These calculated values have been blurred a little, so none is exact.

Density functional theory with approximate r2SCAN+rVV10 with HSE06 band edges puts the barrier height for electrons going from InGaO3 to CdSiAs2 for the cadmium silicon arsenide (101)/InGaO3(11-20) heterojunction at about 0.6 eV.
In approximate r2SCAN+rVV10 with HSE06 band edges, the barrier height for electrons going from BaMg2P2 to InSe associated with the indium monoselenide (0001) [P63/mmc]/BaMg2P2(0001) heterojunction is about -1.47 eV.
The approximate r2SCAN+rVV10 with HSE06 band edges data give the barrier height for electrons going from Y2MoO6 to SrTe for the strontium telluride (100)/Y2MoO6(100) heterojunction as 0.87 eV.
We consider the tetragonal hafnium oxide (001)/dicalcium silicide (001) heterojunction, for which the approximate r2SCAN+rVV10 with HSE06 band edges barrier height for electrons going from Ca2Si to HfO2 is about 0.5 eV.
Within approximate r2SCAN+rVV10 with HSE06 band edges, the barrier height for electrons going from BaTiO3 to KPrS2 for the KPrS2(10-14)/rhombohedral barium titanate (11-20) heterojunction (remark: 4f levels left out) comes to about 1.43 eV.
Next is P-3m1 La2O3(0001) on C2/m MgV2O6(001), where approximate r2SCAN+rVV10 with HSE06 band edges puts the barrier height for electrons going from MgV2O6 to La2O3 at 1.93 eV.
In this work, the barrier height for electrons going from Sr2NBr to BN for the hexagonal boron nitride (0001)/strontium nitride bromide (10-14) heterojunction at the approximate r2SCAN+rVV10 with HSE06 band edges level is -0.7 eV.
Q: What is the approximate r2SCAN+rVV10 with HSE06 band edges barrier height for electrons going from LaAlO3 to GaP for the gallium phosphide (110)/cubic lanthanum aluminate (110) heterojunction? A: 0.9 eV.
We report the approximate r2SCAN+rVV10 with HSE06 band edges barrier height for electrons going from Sb2Se3 to Mg3Sb2 for the magnesium antimonide (0001)/antimony selenide (100) heterojunction as -0.06 eV.
In the approximate r2SCAN+rVV10 with HSE06 band edges description of P63mc ZnO(10-10) on I-42d CdGeAs2(100), the barrier height for electrons going from CdGeAs2 to ZnO is 0.0 eV.
According to approximate r2SCAN+rVV10 with HSE06 band edges, the barrier height for electrons going from HgCdTe2 to CeO2 for the ceria(110)/HgCdTe2(100) [zincblende (110)] heterojunction equals 0.89 eV.
Our approximate r2SCAN+rVV10 with HSE06 band edges estimate of the barrier height for electrons going from InN to Bi2Se3 for the bismuth selenide (0001)/indium nitride (0001)A heterojunction is about 0.55 eV.
The barrier height for electrons going from HfZrO4 to La2Si2O7 for P21/c La2Si2O7(011) on P-1 HfZrO4(001) [baddeleyite (001)], according to approximate r2SCAN+rVV10 with HSE06 band edges, is 2.36 eV.
For the barrier height for electrons going from Bi2Te2S to CaAgAs for P-62m CaAgAs(10-10) on R-3m Bi2Te2S(0001), the approximate r2SCAN+rVV10 with HSE06 band edges value is 1.5 eV.
Our approximate r2SCAN+rVV10 with HSE06 band edges estimate of the barrier height for electrons going from Cu2GeSe3 to ZnAs for the zinc monoarsenide (010)/copper germanium selenide (010) heterojunction is 0.61 eV.
Approximate r2SCAN+rVV10 with HSE06 band edges predicts the barrier height for electrons going from InSe to SrWO4 for the strontium tungstate (101)/indium monoselenide (0001) [P-6m2] heterojunction to be about 3.31 eV.
The barrier height for electrons going from AlInP2 to GeTe that approximate r2SCAN+rVV10 with HSE06 band edges assigns to the cubic germanium telluride (100)/AlInP2(100) [zincblende (110)] heterojunction is -0.98 eV.
In the case of the barium hydride (001)/palladium thiophosphate (0001) heterojunction, the barrier height for electrons going from Pd3P2S8 to BaH2 from approximate r2SCAN+rVV10 with HSE06 band edges is about 3.2 eV.
